Estimates, from a fitted model

ML-estimated bulk modulus [GPa]
In3Cr0.92Sc0.08O6 (R-3): 191
TiZrIn0.6Sn0.4C: 137
Li6Co5Sn4: 79
Cs0.85Na0.15O1.87: 19.9
Al(RuB)2: 218
ZnGeSb2: 57
Fe(ClO3)3: 22.8
Ga0.8Eu0.2Pd: 119
MnSnP2: 65
TaPAl2S8: 19.1
Na2Se3SiH16O8: 20.4
BiSb0.09As0.06: 36.5
FeZn12: 91
Sr3Al0.26Ga0.8N0.97S0.05: 41.4
Cr6Sb: 127
MnNi2TiH6O8: 92
Cu1.07Ni0.93O: 130
YbTl9Ca16: 30.7
Ge0.92Ga0.08Te: 36.5
Ba2NdVCu2O8: 101
Zn2NF: 104
Se2MoO7: 32.7
Tl0.7In0.3N: 104
Sc2O: 119